Neural-network predictions (not first-principles results):

Task: estimate the ML-r²SCAN+rVV10 result for Bi2Al4O9(100) (Pbam)/PbSe(110) (Fm-3m) (remark: this method failed a lab check).
Answer: work of separation W_sep 0.5 J/m²

Q: What does ML-r²SCAN+rVV10 give for Pbca PdSe2(001) on Pm-3m ThTe(110), fit 3 (remark: this method failed a lab check)?
A: The work of separation W_sep is 1.9 J/m².

Task: estimate the ML-r²SCAN+rVV10 result for P-62m Pd2Si(10-10) on R-3m NaScO2(10-14) (remark: this method failed a lab check).
Answer: work of separation W_sep 1.2 J/m²

Task: estimate the ML-r²SCAN+rVV10 result for SbI3(0001) (R-3)/Ta2O5(100) (C2/c) (remark: this method failed a lab check).
Answer: work of separation W_sep 0.3 J/m²

Task: estimate the ML-r²SCAN+rVV10 result for BaBr2(001) (Pnma)/Ir2P(100) (Fm-3m) (remark: this method failed a lab check).
Answer: work of separation W_sep 1.1 J/m²

Task: estimate the ML-r²SCAN+rVV10 result for Hf(10-10) (P63/mmc)/Cu3TaSe4(100) (P-43m) (remark: this method failed a lab check).
Answer: work of separation W_sep 2.2 J/m²

Q: What does ML-r²SCAN+rVV10 give for Ba2BiSbO6(11-20) (R-3)/BaTiO3(100) (P4mm), lattice match 3 (remark: this method failed a lab check)?
A: The work of separation W_sep is 1.5 J/m².

Task: estimate the ML-r²SCAN+rVV10 result for Ni(110) (Fm-3m)/NiAl(110) (Pm-3m) (remark: this method failed a lab check).
Answer: work of separation W_sep 4.2 J/m²

Task: estimate the ML-r²SCAN+rVV10 result for ScSe(100) (Fm-3m)/SrH2(100) (Pnma) (remark: this method failed a lab check).
Answer: work of separation W_sep 0.8 J/m²

Task: estimate the ML-r²SCAN+rVV10 result for P63/mmc TiSe(10-10) on I-42d CuInS2(101) (remark: this method failed a lab check).
Answer: work of separation W_sep 1.0 J/m²

Task: estimate the ML-r²SCAN+rVV10 result for NbIr3(110) (Pm-3m)/Bi2GeTe4(0001) (R-3m) (remark: this method failed a lab check).
Answer: work of separation W_sep 2.5 J/m²

Q: What does ML-r²SCAN+rVV10 give for Fd-3m ScNi2(111) on Fm-3m Cu(100), fit 2 (remark: this method failed a lab check)?
A: The work of separation W_sep is 3.7 J/m².

Task: estimate the ML-r²SCAN+rVV10 result for HgIn(01-12) (R-3m)/Ag3AsS4(010) (Pmn21) (remark: this method failed a lab check).
Answer: work of separation W_sep 0.7 J/m²

Task: estimate the ML-r²SCAN+rVV10 result for PdAs2(100) (Pa-3)/WO3(001) (P4/nmm) (remark: this method failed a lab check).
Answer: work of separation W_sep 0.5 J/m²

Task: estimate the ML-r²SCAN+rVV10 result for BaGeF6(11-20) (R-3m)/SiO2(10-10) (P3221) (remark: this method failed a lab check).
Answer: work of separation W_sep 1.6 J/m²

Q: What does ML-r²SCAN+rVV10 give for P-6m2 WN(10-12) on R-3m Ba3As2O8(01-12), fit 2 (remark: this method failed a lab check)?
A: The work of separation W_sep is 1.6 J/m².

Q: What does ML-r²SCAN+rVV10 give for I4/mmm Ca2ZnN2(001) on P63/mmc AgAlO2(11-20), fit 2 (remark: this method failed a lab check)?
A: The work of separation W_sep is 1.4 J/m².

Q: What does ML-r²SCAN+rVV10 give for KCl(100) (Fm-3m)/Cu2O(111) (Pn-3m) (remark: this method failed a lab check)?
A: The work of separation W_sep is 0.6 J/m².

Task: estimate the ML-r²SCAN+rVV10 result for P63mc AlN(10-10) on P-421m BaTe3(001) (remark: this method failed a lab check).
Answer: work of separation W_sep 0.8 J/m²

Q: What does ML-r²SCAN+rVV10 give for LaZn(110) (Pm-3m)/Li3TaO4(001) (C2/c) (remark: this method failed a lab check)?
A: The work of separation W_sep is 1.1 J/m².

Task: estimate the ML-r²SCAN+rVV10 result for LaMg2(111) (Fd-3m)/SrCaSn(100) (Pnma) (remark: this method failed a lab check).
Answer: work of separation W_sep 1.1 J/m²

Q: What does ML-r²SCAN+rVV10 give for YAg(111) (Pm-3m)/MgPdF6(21-3-2) (R-3) (remark: this method failed a lab check)?
A: The work of separation W_sep is 6.5 J/m².

Q: What does ML-r²SCAN+rVV10 give for P-3m1 MgCl2(0001) on Pnma Sb2S3(100), fit 2 (remark: this method failed a lab check)?
A: The work of separation W_sep is 0.2 J/m².

Q: What does ML-r²SCAN+rVV10 give for Nb(110) (Im-3m)/RuAl(110) (Pm-3m) (remark: this method failed a lab check)?
A: The work of separation W_sep is 5.1 J/m².